crystal	symmetry	case	functional	ΔE_ads(CO) at the RPBE level [eV]
KIrIn6 intermetallic	P4/mmm	(101) facet	ML-RPBE	-1.53